Estimates, from a fitted model

Columns: ML-estimated band gap [eV]; ML-estimated nanoindentation hardness [gigapascals]; ML-estimated melting point [kelvin]; ML-estimated linear thermal expansion coefficient [ppm/°C]
Ni3O16P3Rb3Si2 | 4.35, 7.1, 1485, 12.8
GeIr2S5 | 1.61, 7.4, 1500, 7.8
HSe2Tl | 1.37, 0.80, 581, 18.5
Er3In9Se20Zn2 | 1.66, 2.49, 1330, 10.5
LaCuTe0.95Ge0.05O (P4/nmm, tetragonal) | 2.22, 3.83, 1698, 13.8
SmV0.25Nb0.75O4 | 3.96, 5.9, 1933, 8.1
YLi0.15Na2.85O3 | 4.85, 3.56, 1542, 19.2
CsInS1.92Se0.08 | 3.22, 1.17, 1182, 21.3